# Approximate values from a learned model for known or invented materials

cubic CaO(100)/rhombohedral BaSiF6(11-20) junction by ML-r²SCAN+rVV10 with HSE06 band edges => valence band offset ΔE_v (positive if lower in BaSiF6) 4.5 eV
trigonal La2O2Se(01-11)/rhombohedral Cs2O(0001) junction, fit 2 by ML-r²SCAN+rVV10 with HSE06 band edges => valence band offset ΔE_v (positive if lower in Cs2O) -2.2 eV
α-ThSiO4(100)/orthorhombic La3TaO7(110) junction by ML-r²SCAN+rVV10 with HSE06 band edges => valence band offset ΔE_v (positive if lower in La3TaO7) -1.4 eV
rhombohedral KYS2(0001)/cubic InAs(110) junction by ML-r²SCAN+rVV10 with HSE06 band edges => valence band offset ΔE_v (positive if lower in InAs) 0.6 eV